Estimated by a model fitted to DFT

Compound, Functional, Remark, Work of separation [J/m²]
Ti4O5(101)/Ag3AsS4(010), ML-estimated r2SCAN+rVV10, this method failed a lab check: work of separation, 3.63
Si(111)/SrCl2(110), ML-estimated r2SCAN+rVV10, -, 0.7